These calculated values have been blurred a little, so none is exact

monoclinic HfO₂, C–W defect pair (C(O)–W(Hf)); approximate hybrid DFT (HSE06) (remark: C_O–W_Hf can rearrange into a lower defect); trap depth Ec − Et (1−/0) 1.62 eV
2H-MoS2 (P63/mmc), C on S's site next to C on S's site; approximate hybrid DFT (HSE06); trap depth Ec − Et (2−/1−) 0.73 eV
corundum (Al₂O₃), O–O defect pair (Oᵢ–Oᵢ); approximate hybrid DFT (HSE06); trap depth Ec − Et (1+/2+) 7.24 eV
wurtzite GaN (P63mc), C on Ga's site next to S on N's site; approximate hybrid DFT (HSE06); trap depth Ec − Et (1+/2+) 0.98 eV
2H-WSe₂ (P6₃/mmc, hexagonal), H–H defect pair (Hᵢ–Hᵢ); approximate hybrid DFT (HSE06); trap depth Ec − Et (0/2+) 1.53 eV
diamond cubic Si (Fd-3m), Au on Si's site next to Ga on Si's site; approximate hybrid DFT (HSE06) (remark: at or just beyond a band edge in HSE06); trap depth Ec − Et (1+/2+) 1.08 eV
ordered Hf₀.₅Zr₀.₅O₂ (Pc, monoclinic), C–H defect pair (C(O)–Hᵢ), an ordered alloy; approximate hybrid DFT (HSE06) (remark: the host may rearrange around C_O–H_i(+7); C_O–H_i(+7) may not be converged); trap depth Ec − Et (5+/7+) 3.61 eV
alpha-quartz SiO2 (P3221), As on Si's site next to C on O's site; approximate hybrid DFT (HSE06) (remark: As_Si–C_O(+1) can rearrange into a lower defect; As_Si–C_O can rearrange into a lower defect; the host may rearrange around As_Si–C_O(+2)); trap depth Ec − Et (1+/2+) 6.85 eV
Cu₂O (Pn-3m, cubic), vacancy–vacancy defect pair (v(Cu)–v(O)); approximate hybrid DFT (HSE06); trap depth Ec − Et (1−/0) 1.59 eV
rutile SnO₂ (P4₂/mnm, tetragonal), Al–Zn defect pair (Al(Sn)–Zn(Sn)); approximate hybrid DFT (HSE06) (remark: the host may rearrange around Al_Sn–Zn_Sn(0); the host may rearrange around Al_Sn–Zn_Sn(-1)); trap depth Ec − Et (1−/0) 1.86 eV
diamond-cubic Ge (Fd-3m, cubic), C–vacancy defect pair (C(Ge)–v(Ge)); approximate hybrid DFT (HSE06); trap depth Ec − Et (3−/2−) 0.24 eV
4H-SiC, vacancy–vacancy defect pair (v(C)–v(C)); approximate hybrid DFT (HSE06); trap depth Ec − Et (2+/3+) 2.79 eV
beta-Si3N4 (P63/m), C on N's site next to Mg on Si's site; approximate hybrid DFT (HSE06) (remark: C_N–Mg_Si can rearrange into a lower defect); trap depth Ec − Et (1−/0) 3.87 eV